Estimates, from a fitted model

# ML-estimated volume per atom [Å^3]
Ga2Cr2Bi2O9 is 12.4
Dy5Mg5Al12Co4Si6 is 17.4
rhombohedral PdNiF6 [R-3] is 11.8
SmNi3P3 is 14.2
CsSm3F10 is 15.6
CsFeAgCl6 is 27
Sr2Bi3H13O13 is 11.1
Eu2Te4S11 is 25